- SrNi₂Zn (R3̄m): ML-r2SCAN meta-GGA Drude plasma frequency 4.68 eV
- Ca₂Sc₃TiFe₂ (C2/m): ML-r2SCAN meta-GGA Drude plasma frequency 1.97 eV
- SrRh₂Al₃ (Cmcm): ML-r2SCAN meta-GGA Drude plasma frequency 3.52 eV
- HfZrCoFe (F4̄3m): ML-r2SCAN meta-GGA Drude plasma frequency 4.40 eV
- Ag3SnCl2F6 (C2/m): ML-r2SCAN+U Drude plasma frequency 0.98 eV
- Rh2HfSi (I4/mmm): ML-r2SCAN, from the Fermi surface direction-averaged plasma frequency 3.08 eV
- Y₆NiZn₅ (Cmmm): ML-r2SCAN meta-GGA Drude plasma frequency 3.37 eV
- Mg5Pt6Zn (Cmmm): ML-r2SCAN meta-GGA Drude plasma frequency 6.70 eV
- Ta3Ir4Zn (P4/mmm): ML-r2SCAN meta-GGA Drude plasma frequency 6.42 eV
- CaMnRh (Cmme): ML-r2SCAN meta-GGA Drude plasma frequency 2.69 eV
- La₉Zn₅NiPt₃Rh₆ (R3̄m): ML-r2SCAN meta-GGA Drude plasma frequency 2.68 eV
- ZrTiInPt4Rh4 (R-3m): ML-r2SCAN meta-GGA Drude plasma frequency 3.57 eV
- Ba5Fe2Au (I4/mcm): ML-r2SCAN meta-GGA Drude plasma frequency 1.51 eV
- ZnSi₈P₄Pd₃ (R3̄m): ML-r2SCAN meta-GGA Drude plasma frequency 2.68 eV
- Ba₂NiB₁₀ (Pbam): ML-r2SCAN meta-GGA Drude plasma frequency 1.76 eV
- LiIn₆S₈ (R3̄): ML-r2SCAN meta-GGA Drude plasma frequency 2.12 eV